I4/mmm Ba2SnO4(001) on Fm-3m Cs2PbCl6(111); ML-r²SCAN+rVV10 with HSE06 band edges; VBO (Ba$_{2}$SnO$_{4}$ relative to Cs$_{2}$PbCl$_{6}$): 1.44 eV
Ba$_{2}$TiSi$_{2}$O$_{8}$ (100) (P4bm) grown on SiGe (110) (F$\bar{4}$3m); ML-r²SCAN+rVV10 with HSE06 band edges; VBO (Ba$_{2}$TiSi$_{2}$O$_{8}$ relative to SiGe): -4.61 eV
Bi$_{2}$MgO$_{6}$ (100) (P4$_{2}$/mnm) grown on Sr$_{3}$P$_{2}$O$_{8}$ (0001) (R$\bar{3}$m); ML-r²SCAN+rVV10 with HSE06 band edges; VBO (Bi$_{2}$MgO$_{6}$ relative to Sr$_{3}$P$_{2}$O$_{8}$): -1.18 eV
CsO (011) (Immm) grown on CaWO$_{4}$ (001) (I4$_{1}$/a); ML-r²SCAN+rVV10 with HSE06 band edges; VBO (CsO relative to CaWO$_{4}$): 4.59 eV
P-3m1 Ge2Sb2Te5(0001) on P63/mmc Li3As(0001); ML-r²SCAN+rVV10 with HSE06 band edges; VBO (Ge$_{2}$Sb$_{2}$Te$_{5}$ relative to Li$_{3}$As): -0.20 eV
RuSi (100) (P2$_{1}$3) grown on Si (100) (Fd$\bar{3}$m), coincidence cell 4; ML-r²SCAN+rVV10 with HSE06 band edges; VBO (RuSi relative to Si): 0.17 eV
AgCuS (110) (Cmcm) grown on La$_{3}$TaO$_{7}$ (110) (Cmcm); ML-r²SCAN+rVV10 with HSE06 band edges; VBO (AgCuS relative to La$_{3}$TaO$_{7}$): 1.98 eV
Ba$_{2}$SnO$_{4}$ (001) (I4/mmm) grown on CaMg$_{2}$As$_{2}$ (10$\bar{1}$1) (P$\bar{3}$m1); ML-r²SCAN+rVV10 with HSE06 band edges; VBO (Ba$_{2}$SnO$_{4}$ relative to CaMg$_{2}$As$_{2}$): -2.95 eV
P63/mmc MoS2(0001) on Pnma Sb2S3(101); ML-r²SCAN+rVV10 with HSE06 band edges; VBO (MoS$_{2}$ relative to Sb$_{2}$S$_{3}$): 0.37 eV
LaSeF (0001) (P6$_{3}$/mmc) grown on LaSeF (10$\bar{1}$0) (P6$_{3}$/mmc); ML-r²SCAN+rVV10 with HSE06 band edges; VBO (film relative to the substrate): 0.15 eV
LiF (100) (Fm$\bar{3}$m) grown on InGaP$_{2}$ (100) (P$\bar{4}$m2) [zincblende (110)]; ML-r²SCAN+rVV10 with HSE06 band edges; VBO (LiF relative to InGaP$_{2}$): -5.08 eV
P21/c ZrO2(11-1) on P6322 BaAl2O4(0001); ML-r²SCAN+rVV10 with HSE06 band edges; VBO (ZrO$_{2}$ relative to BaAl$_{2}$O$_{4}$): 0.36 eV
C (110) (Fd$\bar{3}$m) grown on Sr$_{4}$As$_{2}$O (001) (I4/mmm); ML-r²SCAN+rVV10 with HSE06 band edges; VBO (C relative to Sr$_{4}$As$_{2}$O): -1.08 eV
P-3m1 Ge2As2Te5(0001) on Pn-3m Cu2O(111); ML-r²SCAN+rVV10 with HSE06 band edges; VBO (Ge$_{2}$As$_{2}$Te$_{5}$ relative to Cu$_{2}$O): 0.46 eV
Fm-3m SrF2(111) on R-3 BaSnF6(01-12); ML-r²SCAN+rVV10 with HSE06 band edges; VBO (SrF$_{2}$ relative to BaSnF$_{6}$): 1.17 eV
YCuS$_{2}$ (001) (Pnma) grown on SiO$_{2}$ (10$\bar{1}$0) (P3$_{2}$21); ML-r²SCAN+rVV10 with HSE06 band edges; VBO (YCuS$_{2}$ relative to SiO$_{2}$): 3.51 eV